Machine-learning estimates (not first-principles results)

With ML-DFT (r2SCAN), we obtain for CaLa4Ga5B4Ir6 (No. 111) a ΔHf of -0.76 eV per atom.
With ML-hybrid DFT (HSE06), we obtain for amorphous Al43Si35La22 oxide (remark: a learned potential made the glass) an estimated band gap Eg including band-tail states of 5.58 eV.
Calculations on glassy Si0.71Al0.29O1.15N0.47 with ML-r2SCAN+rVV10 (remark: a learned potential made the glass) yield a ρ of 2.72 g/cc.
Calculations on Mg3MoPt2O10 (Pbca) with ML-DFT (r2SCAN) yield an electron effective mass of 1.56 m_e.
Calculations on amorphous Y76Si24 oxynitride with 35% N with an ML model of a learned potential yield a ρ of 4.71 g/cc.
With ML-DFT (r2SCAN), we obtain for AuPd in contact with a-SiO2 (remark: a learned potential made the glass) an unrelaxed Wad of 0.18 J m⁻².
With ML-r2SCAN+rVV10, we obtain for Os(0001) on Sc2O3(110) (bixbyite structure) (remark: this method failed a lab check) an interfacial work of separation of 1.53 J m⁻².
Calculations on Pb3Mo in contact with a-ZrO2 with ML-DFT (r2SCAN) (remark: a learned potential made the glass; this method failed a lab check) yield an effective workfunction Φ_eff of 4.14 eV.
With ML-r2SCAN+U, we obtain for a (100) slab of PtVF8 (platinum vanadium fluoride) (No. 53) an ionization potential (IP) of 8.77 eV.
With ML-DFT (r2SCAN), we obtain for Sc2PaMoO8 (scandium protactinium molybdenum oxide) (No. 65) a hole mass of 6.6 m_e.
Calculations on a (110) slab of UReO6 (uranium rhenium oxide) (No. 99) with ML-r2SCAN+rVV10 yield an E_vac − EF of 5.97 eV.
Calculations on SrLaAl3O7 (Cmm2) with ML-r2SCAN, quasi-harmonic to first order yield a direction-averaged linear expansion coefficient αL(300 K) computed with the r2SCAN functional of 6.8 ppm/K.
Calculations on ZnGaSbSe (20-1) (No. 6) with ML-DFT (r2SCAN) yield an E_surf of 0.46 J m⁻².
Calculations on glassy Te71S20In9 with ML-r2SCAN+rVV10 (remark: a learned potential made the glass) yield a ρ of 5.33 g/cc.
With ML-DFT (r2SCAN), we obtain for the (101) surface of Mg3TaRh4 (I4/mmm) an E_surf of 2.14 J m⁻².
With ML-r2SCAN+rVV10, we obtain for K6ZnSe4S6 (No. 36) (remark: without LO-TO splitting) a highest optical phonon frequency at Γ of 407 cm-1.